hexagonal LiScS2 [P63mc, no. 186] by ML-r2SCAN+rVV10 and PBEsol+U → largest longitudinal component of the piezoelectric stress tensor in any direction 0.48 C/m²
RaZrGe3O9 [P-6c2] by ML-r²SCAN → largest longitudinal component of the piezoelectric stress tensor in any direction 0.05 C/m²
NaAgH2O2 [P21] by ML-r²SCAN → largest longitudinal component of the piezoelectric stress tensor in any direction 0.18 C/m²
hexagonal Rb6MnSe4 [P63mc, no. 186] by ML-r2SCAN+rVV10 and HSE06 → largest longitudinal component of the piezoelectric stress tensor in any direction 0.32 C/m²